According to ML-HSE06 + spin-orbit coupling, the Si<sub>1−x</sub>Ge<sub>x</sub> (x = 0.875)–Si<sub>1−x</sub>Ge<sub>x</sub> (x = 0.03125) heterointerface (substrate: Si<sub>0.75</sub>Ge<sub>0.25</sub>(001)) has an estimated first layer's gap of 0.65 eV. According to ML-HSE06 + spin-orbit coupling, the Al<sub>x</sub>Ga<sub>1−x</sub>P (x = 0.1875)–In<sub>x</sub>Al<sub>1−x</sub>As (x = 0.6875) heterointerface (substrate: GaP(001)) has an estimated first layer's gap of 2.22 eV. According to ML-HSE06 + spin-orbit coupling, the InP–In<sub>0.1875</sub>Al<sub>0.8125</sub>As<sub>0.375</sub>P<sub>0.3125</sub>Sb<sub>0.3125</sub> heterointerface (substrate: InP(001)) has an estimated first layer's gap of 1.38 eV. According to ML-HSE06 + spin-orbit coupling, the GaAs<sub>1−x</sub>P<sub>x</sub> (x = 0.6875)–In<sub>x</sub>Al<sub>1−x</sub>P (x = 0.125) heterointerface (substrate: Al<sub>0.9375</sub>Ga<sub>0.0625</sub>P(001)) has an estimated first layer's gap of 2.01 eV.